Estimated by a model fitted to DFT

Q: What does surrogate r2SCAN+rVV10 give for Sm(0001) on a NbSb2(10-1) substrate?
A: The ideal work of separation (W_sep) is 2.24 J/m2.

Q: What does surrogate r2SCAN+rVV10 give for cubic GaN(100) on a BeO2H2(001) substrate?
A: The ideal work of separation (W_sep) is 4.2 J/m2.